Calculated results with some random noise added

compound  space group  case  method  result
low quartz (SiO2)  -  V_O–V_O  approximate hybrid DFT (HSE06)  Eb for EF at the CBM (energy released on pairing) 0.61 eV
zinc-blende ZnTe  -  Al_Zn–Al_Zn  approximate hybrid DFT (HSE06)  Eb for Al_Zn^• + Al_Zn^• + 2 e⁻ ⇌ (Al_Zn–Al_Zn)^× (energy released on pairing) 0.5 eV
3C-SiC  F-43m  N on C's site next to a vacancy of C  approximate hybrid DFT (HSE06)  Eb for N_C^• + V_C^× + e⁻ ⇌ (N_C–V_C)^× (energy released on pairing) 0.41 eV
cubic GaP  F-43m, No. 216  interstitial La (La_i) diffusion, zinc-blende, charge state +3  approximate DFT (r2SCAN)  migration barrier in all three dimensions 0.27 eV